Surrogate-model predictions

When NbRh$_3$ (100) on a trigonal Pr$_2$O$_3$ (0001) substrate is calculated with ML-r2SCAN+rVV10 (remark: this method failed a lab check: work of separation), the work of separation per unit area is 1.9 J m⁻².
We ran ML-r2SCAN+rVV10 on R-3m PdCoO2(01-12) on P6/mmm AlB2(10-11) and found that its work of separation per unit area is 2.3 J m⁻².
We ran ML-r2SCAN+rVV10 on ScAl$_3$ (111) on a CoAl (110) substrate and found that its work of separation per unit area is 3.3 J m⁻².
When LaPt$_2$ (110) on a ZrIr$_3$ (100) substrate is calculated with ML-r2SCAN+rVV10, the work of separation per unit area is 3.7 J m⁻².
We ran ML-r2SCAN+rVV10 on Cu$_2$GeSe$_3$ (010) on a rhombohedral BaTiO$_3$ (11$\bar{2}$0) substrate and found that its work of separation per unit area is 1.1 J m⁻².
When cubic TaN (100) on a ThSe$_2$ (100) substrate is calculated with ML-r2SCAN+rVV10 (remark: this method failed a lab check: work of separation), the work of separation per unit area is 1.3 J m⁻².
We ran ML-r2SCAN+rVV10 on Ru$_2$Si (100) on an YbSi$_2$ (10$\bar{1}$1) substrate and found that its work of separation per unit area is 4 J m⁻².
When FeNi (100) on an Ir (110) substrate is calculated with ML-r2SCAN+rVV10, the work of separation per unit area is 5 J m⁻².
We ran ML-r2SCAN+rVV10 on Ac (111) on a ScRh$_3$ (111) substrate and found that its work of separation per unit area is 3.2 J m⁻².
When NdZn (100) on a Si (100) substrate is calculated with ML-r2SCAN+rVV10 (remark: this method failed a lab check: work of separation), the work of separation per unit area is 2.6 J m⁻².
When Rh (111) on a RbHoSe$_2$ (10$\bar{1}$4) substrate is calculated with ML-r2SCAN+rVV10 (remark: this method failed a lab check: work of separation), the work of separation per unit area is 1.6 J m⁻².
We ran ML-r2SCAN+rVV10 on Pnma LaScO3(001) on P4/nmm BiOI(001) and found that its work of separation per unit area is 0.4 J m⁻².